Surrogate-model predictions

Q: What does ML-estimated HSE06 hybrid DFT give for the Cl_N–Cl_i complex in 2H-AlN (remark: shallow levels aren't counted)?
A: The transition level above valence band (+3/+1) is 1.84 eV.

Q: What does ML-predicted HSE06 hybrid DFT give for the B_Ca–V_Ca complex in fluorite CaF2 (remark: shallow levels aren't counted)?
A: The transition level above valence band (+1/0) is 1.32 eV.

Q: What does estimated HSE06 hybrid DFT give for the Be_C–Lu_Si complex in 4H-SiC (P63mc) (remark: shallow levels aren't counted)?
A: The transition level above valence band (+2/+1) is 0.22 eV.

Q: What does ML-predicted HSE06 hybrid DFT give for O_i migration in zinc-blende BAs (q=-2)?
A: The migration barrier is 1.93 eV.

Task: estimate the ML-HSE06 hybrid DFT result for the K_In–Si_In complex in zinc-blende InP (F-43m).
Answer: binding energy (positive if they attract) (K_In(-2) + Si_In(+1) → K_In–Si_In(-1)) 0.89 eV

Task: estimate the ML-predicted HSE06 hybrid DFT result for the Cd_Ce–Ni_i complex in ceria (CeO2) (Fm-3m).
Answer: binding energy (positive if they attract) (Cd_Ce(-2) + Ni_i(+1) → Cd_Ce–Ni_i(-1)) 1.17 eV

Q: What does estimated HSE06 hybrid DFT give for Sn on La's site next to W on La's site in hexagonal La2O3 (P-3m1)?
A: The binding energy (positive if they attract) (Sn_La(-1) + W_La(+1) → Sn_La–W_La(0)) is 0.59 eV.

Task: estimate the ML-estimated HSE06 hybrid DFT result for Zr on Al's site next to interstitial Cr in α-Al2O3 (R-3c) (remark: shallow levels aren't counted).
Answer: transition level above valence band (+1/0) 5.86 eV

Task: estimate the estimated HSE06 hybrid DFT result for Na on Si's site next to P on Si's site in α-quartz SiO2 (P3221).
Answer: binding energy (positive if they attract) (between neutral defects) 6.48 eV

Task: estimate the ML-estimated HSE06 hybrid DFT result for Te_i migration in tetragonal SnO (q=0).
Answer: migration barrier 0.61 eV

Q: What does surrogate HSE06 hybrid DFT give for the Na_Ga–Si_Ga complex in wurtzite GaN (P63mc)?
A: The binding energy (positive if they attract) (Na_Ga(-2) + Si_Ga(+1) → Na_Ga–Si_Ga(-1)) is 1.12 eV.

Q: What does surrogate HSE06 hybrid DFT give for the Ti_Si–H_i complex in sinoite (Si2N2O)?
A: The binding energy (positive if they attract) (Ti_Si(-1) + H_i(-1) → Ti_Si–H_i(-2)) is -0.16 eV.

Q: What does ML-HSE06 hybrid DFT give for the S_Ge–K_i complex in alpha-Ge?
A: The binding energy (positive if they attract) (between neutral defects) is 0.7 eV.

Task: estimate the surrogate HSE06 hybrid DFT result for As on Ga's site next to Mg on Ga's site in beta-Ga2O3 (C2/m).
Answer: binding energy (positive if they attract) (Fermi level at mid-gap) 0.97 eV

Task: estimate the ML-predicted HSE06 hybrid DFT result for the Fe_In–Li_i complex in CuAu-I ordered InGaAs2 (P-4m2) (an ordered alloy) (remark: shallow levels aren't counted).
Answer: transition level above valence band (+1/0) 0.01 eV

Q: What does ML-estimated HSE06 hybrid DFT give for the N_O–Sc_Hf complex in baddeleyite-type HfO2?
A: The binding energy (positive if they attract) (between neutral defects) is 1.64 eV.